- RbUTa2O8 in P-3m1: ML-r²SCAN+U shifted to the HSE06 gap estimated offset of the absorption onset above the band gap 1.42 eV